Surrogate-model predictions

Formula  Space group  System  Method  Remark  Transition level above valence band (-3/-5) [eV]
HfO2  Pca21  P_Hf-Sr_Hf complex  ML-HSE06  shallow levels aren't counted  5.41